All results below come from a machine-learned surrogate that estimates what the named method would give; none is a calculation or measurement. Some random noise has been added.

What does surrogate HSE06 give for the neutral-state binding energy of HfO2 (P21/c) containing a single C atom replacing Hf and a single O vacancy as nearest neighbours? 0.1 eV.
If surrogate HSE06 is used for zinc-blende GaP containing a single Ga vacancy and substitutional La on the Ga site as nearest neighbours, the resulting binding energy (drop in energy from two distant neutral defects to one neutral pair) is 1.6 eV.
In the case of a complex of a single Bi atom replacing C and Cr at a site normally held by Si at nearest-neighbour separation in 3C-SiC, the binding energy (cost of moving the two defects far apart, all species neutral) from surrogate HSE06 is about 2.8 eV.
Q: What is the surrogate HSE06 binding energy (separated minus paired, all defects neutral) for a complex of Ni at an interstitial site and interstitial Fe at nearest-neighbour separation in bixbyite Y2O3? A: 1.1 eV.
Applied to the Sc_B substitutional defect and an interstitial Ag atom in adjacent positions in the bulk hexagonal BN lattice, surrogate HSE06 gives the pair binding strength (energy by which the neutral pair lies below its separate neutral constituents) as 2.0 eV.
In the surrogate HSE06 description of Cl substituting for Te paired with the Mn interstitial at nearest-neighbour distance in CdTe, the pair stabilization energy (energy saved by combining two neutral defects into a neutral complex) is 0.4 eV.
The pair binding energy (energy of the isolated neutral defects minus that of the neutral pair) that surrogate HSE06 assigns to monolayer WSe2 containing an adsorbed Cu atom and one H atom adsorbed on the sheet as nearest neighbours is 1.27 eV.
The binding energy (neutral pair relative to its separate neutral parts, positive if bound) obtained with surrogate HSE06 for the S_i defect directly beside the Ru_i defect in bixbyite Y2O3 is about 4.2 eV.
Next is a defect pair in In2O3 (Ia-3) with Te substituting for O next to substitutional C on the O site, where surrogate HSE06 puts the pair stabilization energy (energy saved by combining two neutral defects into a neutral complex) at 1.2 eV.
In the surrogate HSE06 description of Sc2O3 with a single S atom replacing O sitting right next to Se occupying one O site, the binding energy (cost of moving the two defects far apart, all species neutral) is about -0.4 eV.
The table lists the surrogate HSE06 defect-pair binding energy for InGaAs2 with a single Mo atom replacing Ga sitting right next to an extra Na atom between lattice sites (remark: all defects neutral) as 0.3 eV.
Based on surrogate HSE06, the pairwise binding energy for the nearest-neighbour pair of a single O vacancy and Au at a site normally held by Zn in ZnO (remark: all defects neutral) is estimated at about 3.32 eV.
